# ML estimates for real and hypothetical materials

H11C11Se7S14N17O18 [P3m1] by ML-HSE06 -> predicted band-gap energy 2.73 eV
NaSb(VO4)2 [R-3] by ML-DD-r2SCANH with spin-orbit coupling -> predicted band-gap energy 5.84 eV
RbClBr6 [P-1] by ML-HSE06 -> predicted band-gap energy 2.66 eV
Rb2ZnMg [Cmcm] by ML-HSE06 -> predicted band-gap energy 0.00 eV
Al2GeTe [P3m1] by ML-HSE06 -> predicted band-gap energy 1.21 eV
MgSi(BO3)2 [R-3] by ML-HSE06 -> predicted band-gap energy 8.15 eV
CH8AsN3O4 [P21/c] by ML-G0W0 with spin-orbit coupling -> predicted band-gap energy 7.70 eV
C26H18Br2Cl2CuN4O6S2 [P-1] by ML-HSE06 -> predicted band-gap energy 2.96 eV
Gd6YAuCl15 [C222] by ML-HSE06 -> predicted band-gap energy 0.70 eV
SrCaSi2F12 [R-3m] by ML-HSE06 -> predicted band-gap energy 9.90 eV
TiPb7O8(SO4)8 [P-1] by ML-G0W0 with spin-orbit coupling -> predicted band-gap energy 3.89 eV
CsKRbCoF6 [P21] by ML-HSE06 -> predicted band-gap energy 4.32 eV
LiLa6I10Cl9 [Aea2] by ML-HSE06 -> predicted band-gap energy 3.61 eV
Fr3As4SCl6F7 [P1] by ML-HSE06 -> predicted band-gap energy 4.55 eV
Sr3Ga2Ge3O12 [Ia-3d] by ML-DD-r2SCANH with spin-orbit coupling -> predicted band-gap energy 6.20 eV
CsTl(SO4)2 [R32] by ML-HSE06 -> predicted band-gap energy 3.76 eV